These notes report only estimates from a machine-learned model of what the named methods would give, not calculations or measurements. Some random noise has been added.

The binding energy Eb (> 0 is attractive) for neutral pair from neutral constituents for P_Sn-P_O in cassiterite (O2Sn), according to ML-predicted HSE06 hybrid DFT, is 4.16 eV.
If ML-predicted HSE06 hybrid DFT is used for a Bi dopant on an O site next to the Fe interstitial (Bi_O–Fe_i) in tetragonal SrTiO3 (I4/mcm, tetragonal), the resulting binding energy of the complex for neutral defects (positive = bound) is 1.9 eV.
ML-predicted HSE06 hybrid DFT puts the complex binding energy for neutral pair from neutral constituents (isolated defects minus complex) for Pt on Si's site next to interstitial Al in α-quartz SiO2 (P3221) at 9.1 eV.
For the Zn_i–Li_B complex in h-BN, the association energy (positive if bound) for neutral defects at the ML-predicted HSE06 hybrid DFT level of theory is about 7.84 eV.
Note that the ML-predicted HSE06 hybrid DFT binding energy of the complex for neutral defects (energy released on pairing) for Co on Mg's site next to interstitial Sc in MgO (Fm-3m) is 6.4 eV.
At the ML-predicted HSE06 hybrid DFT level, the binding energy (positive if they attract) (between neutral defects) for a vacancy of W next to interstitial Zr in 2H-WS2 (P63/mmc) is about 5.5 eV.
When an adsorbed tantalum atom adjacent to bromine substituting for S in 1L-WS<sub>2</sub> is treated with ML-predicted HSE06 hybrid DFT, the pair binding energy (energy of the isolated neutral defects minus that of the neutral pair) is 2.6 eV.
What does ML-predicted HSE06 hybrid DFT give for the binding energy of the complex (positive if bound) for neutral defects of a vacancy–Pt defect pair (V_In–Pt_In) in InP? -0.11 eV.
